Estimates, from a fitted model

Columns: ML-estimated formation enthalpy per atom [eV/atom]; ML-estimated melting point [kelvin]
FeTc₂Ge | -0.17, 1709
Sn₃Lu₅ | -0.75, 2146
Br₃ZnK | -1.53, 618
Sc₃Si₂Ni₆ | -0.72, 1619
PrH3C2O5 | -1.72, 862
BaH₄SeS₆ | -0.53, 504
Tb4P3 | -1.56, 2281
CSiBa | -0.24, 1503
V0.4Mo0.6S1.043 | -0.91, 1670
CaIr₂K₄Cl₁₄ | -1.54, 697
Ho3SbSe7 | -1.50, 1517
Bi₄Sn₆Ca₉O₂₇ | -2.37, 1848
Y₂ClIO₂ | -3.26, 1640
Mg0.86Fe0.14O | -2.84, 2213
EuNaH₃ | -0.54, 920
stibine | 0.28, 240
GdCe | -0.08, 1155
Bi₂Cs₂Se₃O₉F₂ | -1.49, 945
monoclinic AsF₄ (P2₁/c) | -2.14, 283
tetragonal iron dihydride (P4₂/mnm) | 0.00, 929
CdCsAs₃O₉ | -1.58, 1220
Os₃Mg₂O₈ | -1.67, 1595
Dy₂₃Ca₆ | -0.01, 1263
Se₀.₉₆Te₀.₀₄ | 0.02, 505